Approximate values from a learned model for known or invented materials (not calculations):

[ML-r2SCAN meta-GGA] Ca3RhCo3 (C2/m): stiffness coefficient c11 = 89 GPa
[ML-r2SCAN+U] Sr2LaMoO6 (P-1): stiffness coefficient c11 = 196 GPa
[ML-r2SCAN meta-GGA] Y2Cu3ZnAl4 (P-4m2): stiffness coefficient c11 = 163 GPa
[ML-r2SCAN+U] Ba2MnNb2O8(OH) (P2_1/m): stiffness coefficient c11 = 193 GPa
[ML-r2SCAN meta-GGA] Y3HfZr2Te6 (C2/m): stiffness coefficient c11 = 112 GPa
[ML-r2SCAN meta-GGA] LaZnTl3 (I4mm): stiffness coefficient c11 = 72 GPa
[ML-r2SCAN meta-GGA] YTi2N3 (I4/mmm): stiffness coefficient c11 = 439 GPa
[ML-r2SCAN meta-GGA] Ba2SrAl2O6 (I4/mmm): stiffness coefficient c11 = 205 GPa
[ML-r2SCAN meta-GGA] TlO(OH) (R3m): stiffness coefficient c11 = 138 GPa
[ML-r2SCAN meta-GGA] MgPdPt4Mn (P4/mmm): stiffness coefficient c11 = 258 GPa
[ML-r2SCAN+U] DyTiO3 (Pnma): stiffness coefficient c11 = 288 GPa
[ML-r2SCAN meta-GGA] La6PtS5 (C2/m): stiffness coefficient c11 = 125 GPa
[ML-r2SCAN meta-GGA] Ti5In2Sn (I4/mmm): stiffness coefficient c11 = 170 GPa
[ML-r2SCAN meta-GGA] NbSbB3 (Cmcm): stiffness coefficient c11 = 281 GPa
[ML-r2SCAN meta-GGA] Sc3GaC (P4/mbm): stiffness coefficient c11 = 231 GPa
[ML-r2SCAN meta-GGA] HfCuY2 (Cmcm): stiffness coefficient c11 = 108 GPa
[ML-r2SCAN meta-GGA] Sr2Rh (Fm-3m): stiffness coefficient c11 = 58 GPa
[ML-r2SCAN meta-GGA] Zn4Ni3Si (Pmm2): stiffness coefficient c11 = 232 GPa
[ML-r2SCAN+rVV10] CrNbTe4S (P2_1/m): stiffness coefficient c11 = 56 GPa
[ML-r2SCAN meta-GGA] TaAlCu2 (P4/mmm): stiffness coefficient c11 = 240 GPa
[ML-r2SCAN+rVV10] K2Ba3Y2As2Se4 (P3m1): stiffness coefficient c11 = 77 GPa
[ML-r2SCAN+U] Na2Pu2Nb3Cr3O16 (Cm): stiffness coefficient c11 = 284 GPa
[ML-r2SCAN meta-GGA] AgY3O6 (P2/m): stiffness coefficient c11 = 245 GPa
[ML-r2SCAN+rVV10 and r2SCAN] Y3CuSiSe7 (P6_3): stiffness coefficient c11 = 115 GPa